Na3PO4 (Pnma), (210) surface by ML-r2SCAN -> ionization potential 4.94 eV